ML-r²SCAN+rVV10 and r²SCAN gives orthorhombic S4SiSr2 (Ama2) a total infrared intensity of 2457 km/mol.
ML-r2SCAN gives monoclinic CaPSn (C2) a total infrared intensity of 1529 km/mol.
ML-r2SCAN predicts that orthorhombic CaGa2Po4 (Fddd) has a total infrared intensity of 1331 km/mol.
ML-r²SCAN+U and HSE06 predicts that monoclinic GaO5SbSr (C2/c) has a total infrared intensity of 5315 km/mol.
ML-r²SCAN+U and HSE06 gives triclinic NiO9Sn2Ti3 (P1) a total infrared intensity of 20023 km/mol.
ML-r2SCAN predicts that orthorhombic CdO6V2 (Cmcm) has a total infrared intensity of 9966 km/mol.
ML-r²SCAN+rVV10 and r²SCAN predicts that triclinic Au2BaMgS3Se (P1) has a total infrared intensity of 1862 km/mol.
ML-r²SCAN+U and HSE06 predicts that monoclinic AlMoO3 (P2_1/m) has a total infrared intensity of 3710 km/mol.
ML-r²SCAN and HSE06 predicts that Sr2ZnTeO6 (I4/m) has a total infrared intensity of 6364 km/mol.
ML-r²SCAN+U and HSE06 predicts that orthorhombic Br4MnNa2 (Pbam) has a total infrared intensity of 803 km/mol.
ML-r2SCAN predicts that orthorhombic Al4GeO7 (Pmn2_1) has a total infrared intensity of 8253 km/mol.
ML-r²SCAN+rVV10 and r²SCAN predicts that monoclinic In2LaSe4Y (P2/m) has a total infrared intensity of 2316 km/mol.
ML-r²SCAN+U and PBEsol+U predicts that monoclinic BrCl5Rb2 (P2_1/m) has a total infrared intensity of 1068 km/mol.
ML-r²SCAN+rVV10 and r²SCAN predicts that orthorhombic As2Ca4O (Immm) has a total infrared intensity of 3905 km/mol.
ML-r²SCAN+rVV10 and r²SCAN gives monoclinic Rb2SnTe4Th (P2/m) a total infrared intensity of 1314 km/mol.
ML-r²SCAN+U and HSE06 predicts that rhombohedral CaMnO2 (R-3m) has a total infrared intensity of 2650 km/mol.
ML-r²SCAN and HSE06 gives orthorhombic B5O12Y3 (I2_12_12_1) a total infrared intensity of 19812 km/mol.
ML-r2SCAN predicts that tetragonal AgBiOS (P4/nmm) has a total infrared intensity of 4003 km/mol.
ML-r2SCAN predicts that tetragonal AuBaO7PrSr4 (I4/m) has a total infrared intensity of 8943 km/mol.
ML-r2SCAN gives orthorhombic Ag3CsTe5Y2 (Cmcm) a total infrared intensity of 1896 km/mol.
ML-r²SCAN+rVV10 and r²SCAN gives orthorhombic CsPPbS4 (Pnma) a total infrared intensity of 2197 km/mol.
ML-r²SCAN+U and HSE06 gives orthorhombic Al2MnMoO8 (Cmmm) a total infrared intensity of 18650 km/mol.
ML-r2SCAN gives orthorhombic B18La2Si3Zr (Cmce) a total infrared intensity of 8950 km/mol.
ML-r2SCAN predicts that tetragonal O4SiZn2 (P4_122) has a total infrared intensity of 4834 km/mol.
ML-r2SCAN predicts that RbZnHfO3(OH) (P212121) has a total infrared intensity of 6286 km/mol.
ML-r2SCAN gives KNaTiF6 (P63/mmc) a total infrared intensity of 2606 km/mol.
ML-r²SCAN and HSE06 predicts that orthorhombic Br3GaO6 (Cmc2_1) has a total infrared intensity of 5386 km/mol.
ML-r²SCAN+rVV10 and r²SCAN gives Sb4Te3S3 (Pmc21) a total infrared intensity of 9030 km/mol.
ML-r2SCAN gives orthorhombic LiCd(CO3)(OH) (Pmn2_1) a total infrared intensity of 5638 km/mol.
ML-r2SCAN gives rhombohedral AgF12In3Tl2 (R-3m) a total infrared intensity of 3644 km/mol.
ML-r²SCAN+U and HSE06 predicts that Mg2GePdO4 (Pm) has a total infrared intensity of 5295 km/mol.
ML-r2SCAN gives monoclinic CN2Na2 (C2/m) a total infrared intensity of 2753 km/mol.